# Surrogate-model predictions for possibly hypothetical materials (not first-principles results)

We ran ML-r2SCAN+U on a TcMg3O4(121) slab (space group P2/c) (from the bulk band edges) and found that its VBM depth below vacuum is 3.1 eV.
We ran ML-HSE06 on a Ba2As2S6(001) slab (space group P2_1/c) (from the bulk band edges) and found that its VBM depth below vacuum is 6.0 eV.
When a Ba3SbP3O(101) slab (space group Pnma) (from the bulk band edges) is calculated with ML-HSE06, the VBM depth below vacuum is 3.5 eV.
When a Na3AsS4(110) slab (space group I-43m) (from the bulk band edges) is calculated with ML-r2SCAN, the VBM depth below vacuum is 4.7 eV.